Estimates for ideal, clean interfaces

* CoSi2(111) deposited on Cu(100): estimated r2SCAN+rVV10 work of separation (WoS) 3.03 J/m2